Estimates, from a fitted model

ML-estimated fundamental gap [eV]:
Ba2F4Mo0.1O3W0.9 4.0
P63mc ZnO0.95S0.05 3.2
Zr0.91Sc0.09O1.9174 5.3
RbSbSe6 1.6
In8F1.4Se13.6 1.5
Rb2Pr2Ag2S5 2.5
TeS 1.4
Na2Zn(SnSe3)2 2.1
Y6Ti4O17 3.8
BiSiO3 3.3
AgBiGeSe3 0.9
Gd5In6Cu3NO22 2.5
Ta0.04Sn0.96O2 3.9
C0.01N1.99 8.4
Te0.04Ti0.96O2 3.1
Br6Se8W (No. 2) 1.5
Ga3AgTe5 1.2
Cs2KScI6 3.0
Gd0.92Sc0.08P5 0.70
Gd2FeWO6 0.9
Ag3GaS3 (No. 14) 1.9
ZnCu2O2 2.2
S2SeAuCl5N2 2.3
RbNbCS2O8 3.6